Machine-learning estimates, not calculations

wurtzite GaN (space group P63mc), F on N's site next to interstitial K | ML-HSE (remark: shallow levels aren't counted) | transition level above valence band (+3/+1) 1.99 eV
monoclinic ZrO2 (space group P21/c), C on O's site next to interstitial Be | ML-predicted HSE (remark: shallow levels aren't counted) | transition level above valence band (0/-2) 5.07 eV
β-Si3N4 (space group P63/m), As on N's site next to interstitial Na | ML-predicted HSE (remark: shallow levels aren't counted) | transition level above valence band (+2/+1) 0.47 eV
monoclinic HfO2 (space group P2_1/c, monoclinic), interstitial Cu next to interstitial H | ML-predicted HSE | binding energy (positive if they attract) (Cu_i(-1) + H_i(-1) → Cu_i–H_i(-2)) 0.15 eV
2H-WSe2 (space group P63/mmc), I on Se's site next to interstitial H | surrogate HSE | binding energy (positive if they attract) (between neutral defects) 0.04 eV
zinc-blende CdTe (space group F-43m, cubic), Be incorporated on the Cd sublattice next to In incorporated on the Cd sublattice | estimated HSE | binding energy (positive if they attract) (Fermi level at the valence band's top) 0.07 eV
monoclinic Ga2O3, Si incorporated on the Ga sublattice next to interstitial Li | ML-HSE | binding energy (positive if they attract) (Si_Ga(+1) + Li_i(+1) → Si_Ga–Li_i(+2)) -0.36 eV
ordered ferroelectric Hf0.5Zr0.5O2 (space group Pc, monoclinic), Fe interstitial migration, 3+ charge state | estimated r²SCAN | migration barrier 2.47 eV